{"compound": "Ca3Nb2MoB4", "space_group": "Amm2", "system": "(122) surface", "method": "an ML model of the study of adsorption in HSE06 (starting from r2SCAN's structures)", "adsorption energy of CO by HSE06 [eV]": -2.52}
{"compound": "NaCaVO4", "space_group": "Cmcm", "method": "ML-r2SCAN", "static dielectric constant": 10.6}
{"compound": "CsNaAg2Po2", "space_group": "P-3m1", "system": "(10-12) slab", "method": "ML-r2SCAN", "surface energy [J/m²]": 0.24}
{"compound": "amorphous HfO2 with a crystalline MnWN2 overlayer", "method": "ML-r2SCAN", "remark": "a learned potential made the glass; this method failed a lab check", "effective work function [eV]": 4.21}
{"compound": "Tl2Zn2ReGe4Cl5F13", "space_group": "P-1", "method": "ML-r2SCAN+rVV10", "formation energy [eV per atom]": -2.00}
{"compound": "PrPt2B2C", "space_group": "I4/mmm", "system": "(001) slab", "method": "ML-r2SCAN", "work function [eV]": 4.01}
{"compound": "La2PdIn6Si4", "space_group": "R-3m", "method": "ML-r2SCAN", "bulk modulus [GPa]": 69}
{"compound": "Re3Ir11Al16", "space_group": "P213", "method": "ML-r2SCAN", "formation energy [eV per atom]": -0.81}
{"compound": "ordered HfTe0.5S1.5", "space_group": "P-3m1", "system": "(0001) slab", "method": "ML-r2SCAN+rVV10", "surface energy [J/m²]": 0.14}
{"compound": "WHf2B4C", "space_group": "R-3m", "method": "ML-r2SCAN", "formation energy [eV per atom]": -0.72}
{"compound": "β-AlGaO3–β-Ga2O3 heterointerface (substrate: β-Al1.5In0.5O3(001))", "method": "an ML model of a dielectric-dependent hybrid with spin–orbit coupling", "remark": "this method failed a lab check", "hole barrier from the first layer into the second [eV]": -0.10}
{"compound": "cubic AuZn(110)/cubic C(110) interface", "method": "ML-r2SCAN+rVV10 with HSE06 band edges", "remark": "this method failed a lab check", "electron barrier [eV]": 4.20}
{"compound": "fcc Au(110)/tetragonal YPO4(110) interface", "method": "ML-r2SCAN+rVV10 with HSE06 band edges", "remark": "this method failed a lab check", "electron barrier [eV]": 3.82}
{"compound": "Eu2InGe2Bi10", "space_group": "Pmm2", "method": "ML-r2SCAN+rVV10", "formation energy [eV per atom]": -0.23}
{"compound": "amorphous Sb27Ge73", "method": "an ML model of a learned potential", "density [g/cm³]": 5.21}
{"compound": "Ti3V2MoB4", "space_group": "Amm2", "system": "(011) slab", "method": "an ML model of the study of adsorption in HSE06+D4 (starting from r2SCAN's structures)", "adsorption energy of CO by HSE06+D4 [eV]": -3.51}
{"compound": "Sr2ZnTe3", "space_group": "Imm2", "system": "point defect N_Te", "method": "ML-HSE06", "remark": "further charges may be stable", "transition level above valence band (0/-1) [eV]": 0.37}
{"compound": "Cd3RhO6", "space_group": "P4mm", "method": "ML-r2SCAN", "plasma frequency [eV]": 0.81}
{"compound": "AgAl2Se3Br", "space_group": "Cm", "method": "ML-r2SCAN+rVV10", "hole mass [m_e]": 1.04}
{"compound": "NaLi3Nd4SiO10", "space_group": "P21", "method": "ML-r2SCAN", "static dielectric constant": 17.7}
{"compound": "Cu3Au(111)/corundum-structured Al2O3(0001) interface", "method": "ML-r2SCAN+rVV10", "remark": "this method failed a lab check", "work of separation [J/m²]": 1.14}
{"compound": "ZnNiSi2O6", "space_group": "C2/c", "method": "ML-r2SCAN+U, with HSE06's ε∞", "static dielectric constant": 7.2}
{"compound": "Cu3Au(111) on MoN-ended MoN(11−20) (δ-MoN structure)", "method": "ML-r2SCAN+rVV10", "remark": "this method failed a lab check", "work of separation [J/m²]": 2.73}
{"compound": "Bi2SbS2", "space_group": "C2/m", "method": "ML-r2SCAN+rVV10", "predicted band gap [eV]": 0.00}
{"compound": "Al6ZnPt5Rh8", "space_group": "C2", "method": "ML-r2SCAN", "plasma frequency [eV]": 3.67}
{"compound": "Sr6MgSn(BO3)6", "space_group": "R-3", "method": "ML-r2SCAN", "mean lattice thermal conductivity with one isotope of each element at 300 K by the Boltzmann equation in r2SCAN [W/(m K)]": 2.22}
{"compound": "a-SiO2/(Mo,Y)Ox/a-HfO2 (Mo:Y = 75:25 in the interlayer)", "method": "ML-r2SCAN", "remark": "a learned potential made the glass; this method failed a lab check; the HfO2 is largely crystalline", "threshold shift [V]": -0.256}
{"compound": "Pr9Sb5Se12", "space_group": "R3c", "method": "ML-r2SCAN and r2SCAN+rVV10", "electronic permittivity": 13.2}
{"compound": "K2CuTaS4", "space_group": "Fddd", "method": "ML-r2SCAN+rVV10", "hole mass [m_e]": 2.43}
{"compound": "Ca4Te3S", "space_group": "P-1", "method": "ML-r2SCAN+rVV10", "predicted band gap [eV]": 1.94}
{"compound": "VCl2", "space_group": "P-3m1", "system": "temp. 300 K", "method": "ML-r2SCAN+U+rVV10", "isotopically pure lattice thermal conductivity [W/(m K)]": 14.4}
{"compound": "Se28H22CuN8Te6", "space_group": "P-1", "method": "ML-r2SCAN+rVV10", "hole mass [m_e]": 5.7}